Machine-learning estimates, not calculations

1. zincblende gallium(III) arsenide (F-43m, no. 216), Co hopping between interstitial positions, q=0: ML-estimated r2SCAN meta-GGA migration barrier 0.29 eV
2. zincblende zinc(II) selenide (F-43m, no. 216), P hopping between interstitial positions, q=+1: ML-estimated r2SCAN meta-GGA migration barrier 0.73 eV
3. α-quartz silicon dioxide (P3221, no. 154), Nb hopping between interstitial positions, q=0: ML-estimated HSE06 hybrid DFT migration barrier 1.06 eV
4. bulk 2H-molybdenum(IV) sulfide (P63/mmc, no. 194), P hopping between interstitial positions, q=+1: ML-r2SCAN meta-GGA migration barrier 0.89 eV